## fcc Th(100)/rhombohedral MgCN₂(01-12) contact
ML-r²SCAN+rVV10 with HSE06 band edges results
remark: this method failed a lab check
Φ_Bn: 1.46 eV

## R-3m Sb(0001) on P63/mmc InGaO3(11-20)
ML-r²SCAN+rVV10 with HSE06 band edges results
remark: this method failed a lab check
Φ_Bn: 0.66 eV

## cubic TiN(100)/orthorhombic Ag₃PS₄(010) contact
ML-r²SCAN+rVV10 with HSE06 band edges results
remark: this method failed a lab check
Φ_Bn: 0.52 eV

## fcc Au(111)/cubic MgS(100) contact
ML-r²SCAN+rVV10 with HSE06 band edges results
remark: this method failed a lab check
Φ_Bn: 1.99 eV

## P-6m2 WN(0001) on Cmcm SnSe(010)
ML-r²SCAN+rVV10 with HSE06 band edges results
remark: this method failed a lab check
Φ_Bn: -0.02 eV

## trigonal PtSe₂(0001)/cubic Mg₂Ge(111) contact
ML-r²SCAN+rVV10 with HSE06 band edges results
remark: this method failed a lab check
Φ_Bn: 0.41 eV

## cubic RuAl(100)/hexagonal MoSe₂(0001) contact
ML-r²SCAN+rVV10 with HSE06 band edges results
remark: this method failed a lab check
Φ_Bn: 0.60 eV

## Pm-3m PrMg(111) on Fm-3m BaSe(100)
ML-r²SCAN+rVV10 with HSE06 band edges results
remark: this method failed a lab check; 4f levels left out
Φ_Bn: 0.12 eV

## L12 HfIr₃(111)/rhombohedral GeTe(11-20) contact
ML-r²SCAN+rVV10 with HSE06 band edges results
remark: this method failed a lab check
Φ_Bn: 0.53 eV

## P6/mmm YB2(11-20) on I-42d AgAlTe2(101)
ML-r²SCAN+rVV10 with HSE06 band edges results
remark: this method failed a lab check
Φ_Bn: 0.93 eV

## orthorhombic Pd₂B(110)/orthorhombic SrGd₂O₄(001) contact
ML-r²SCAN+rVV10 with HSE06 band edges results
remark: this method failed a lab check; 4f levels left out
Φ_Bn: 2.26 eV

## cubic SrPd₂(110)/cubic AgCl(100) contact
ML-r²SCAN+rVV10 with HSE06 band edges results
remark: this method failed a lab check
Φ_Bn: 0.38 eV